Estimates, from a fitted model

For each compound: ML-estimated thermal conductivity [W m⁻¹ K⁻¹]; ML-estimated linear thermal expansion coefficient [ppm/K]
C3H6Ga4Cl6: 1.6, 29
NdCuP4Rh3O13: 3.6, 7.5
Zr0.71Ti0.29S3 (P21/m): 3.4, 12
KZnBi: 2.1, 26
NaSbO2: 2.8, 19
NiC0.9264Si0.0806: 24, 11
Gd2Pt1.8Ir0.2O7: 5.8, 6.6
Rb9SbTe6: 0.51, 32
Sb2PbO4: 1.6, 14
Ho3NbS7: 0.8, 12
PtNiSb: 21, 12
Zn21Mn4Sb18: 3.4, 13
Zn0.7Hg0.3Se: 1.5, 6.9
TeMoH2O6: 1.4, 21
EuGdAgSb2: 1.4, 14
NaGaTi2O6: 3.2, 10